Q: What does ML-r2SCAN+rVV10 give for Rh(111) on Hf-ended SrHfO3(101) (orthorhombic perovskite structure) (remark: this method failed a lab check)?
A: The interfacial work of separation is 1.65 J/m².